{"compound": "Pm-3m YMg(110) on Fm-3m LiH(100)", "method": "ML-r2SCAN+rVV10 with HSE06 band edges", "remark": "this method failed a lab check", "ΦBn [eV]": 0.90}
{"compound": "C2/m Sr₂Ru₃O₁₀(100)/I4₁/a SrWO₄(001) Schottky contact", "method": "ML-r2SCAN+rVV10 with HSE06 band edges", "remark": "this method failed a lab check", "ΦBn [eV]": 2.52}